Predictions of a model fitted to DFT for known or invented materials

Task: estimate the ML-r²SCAN+rVV10 with HSE06 band edges result for the Zn (0001)–GaS monolayer interface (remark: this method failed a lab check).
Answer: E_c − E_F at the interface 0.6 eV

Task: estimate the ML-r²SCAN+rVV10 with HSE06 band edges result for the Hf (10-10)–PtTe2 monolayer interface (remark: this method failed a lab check).
Answer: E_c − E_F at the interface 1.3 eV